- R-3m Sr2NI(0001) on P21/c Ca3WO6(001): ML-r²SCAN+rVV10 with HSE06 band edges E<sub>v</sub>(Sr<sub>2</sub>NI) - E<sub>v</sub>(Ca<sub>3</sub>WO<sub>6</sub>) 0.89 eV
- P-4m2 AlInP2(100) [zincblende (110)] on P-4m2 Ga2AsP(100) [zincblende (110)]: ML-r²SCAN+rVV10 with HSE06 band edges E<sub>v</sub>(AlInP<sub>2</sub>) - E<sub>v</sub>(Ga<sub>2</sub>AsP) -0.51 eV